Machine-learning estimates, not calculations

| Compound | Functional | Remark | Work of separation [J/m^2] |
|---|---|---|---|
| Pnma FeB(210) on Cmcm YGe3(010) | surrogate r2SCAN+rVV10 | - | 2.8 |
| cubic Mo3Ga (110)/rhombohedral Pt2Te3 (0001) junction | surrogate r2SCAN+rVV10 | - | 2.39 |
| trigonal Ag2F (10-10)/orthorhombic LaAsTe (001) junction | surrogate r2SCAN+rVV10 | this method failed a lab check: work of separation | 1.75 |
| P6222 NbGe2(10-10) on Fm-3m Ir(100) | surrogate r2SCAN+rVV10 | - | 4.48 |
| fluorite-type DyH2 (110)/cubic BaNbO3 (100) junction | surrogate r2SCAN+rVV10 | - | 1.92 |
| hexagonal YCu5 (10-10)/cubic LaS (100) junction | surrogate r2SCAN+rVV10 | - | 1.63 |
| trigonal PtSe2 (0001)/monoclinic Cu2GeS3 (010) junction | surrogate r2SCAN+rVV10 | this method failed a lab check: work of separation | 0.27 |
| cubic PtAl (110)/hexagonal close-packed Os (0001) junction | surrogate r2SCAN+rVV10 | - | 3.76 |
| monoclinic TaAs2 (20-1)/orthorhombic Cr3C2 (101) junction | surrogate r2SCAN+rVV10 | - | 3.04 |
| face-centered cubic Pt (111)/rhombohedral RbTbS2 (10-14) junction | surrogate r2SCAN+rVV10 | this method failed a lab check: work of separation | 1.51 |
| Chevrel-phase Mo3Te4 (10-11)/cubic Rb2PtCl6 (100) junction | surrogate r2SCAN+rVV10 | this method failed a lab check: work of separation | 0.4 |
| body-centered cubic Na (110)/tetragonal Hf3Ge2 (100) junction | surrogate r2SCAN+rVV10 | - | 1.05 |